According to ML-r²SCAN+rVV10, the Au(001)/CaO(110) (rock salt structure) interface (remark: this method failed a lab check) has an ideal work of separation of 1.4 J/m².

At the ML-r²SCAN+U level, ordered Ta0.5Nb0.5Zn2FeO6 in P2_1/c shows a hole effective mass m_p* of 3 m₀.

According to ML-r²SCAN with HSE06 band edges, Fe_Ga in ZnGa3ON3 in P1 (remark: further charges may be stable) has a (1+/0) donor level above the valence band of 0.6 eV.

At the ML model of a learned potential level, amorphous Ga6Ge25Si6Se63 shows a mass density (ρ) of 4.1 g/cm3.

At the ML-r²SCAN+rVV10 with HSE06 band edges level, Li_i in Li2MgHfSe4 in P2/m (Δμ at the growth limit of lowest defect ΔH_f) (remark: further charges may be stable) shows a defect formation energy at mid-gap of -0.3 eV.

At the ML-RPBE level, the (111) surface of Ni4InAl in Pmn21 shows a RPBE adsorption energy of H of -0.6 eV.

According to ML-r²SCAN0, YSnF7 in P2_1 has an electronic part of the relative permittivity (ε_el) of 2.0.

According to ML-DFT-r2SCAN, AuNb on amorphous HfO2 with 4.5 O/nm² between them (remark: a learned potential made the glass; this method failed a lab check) has a gate electrode EWF of 4.5 eV.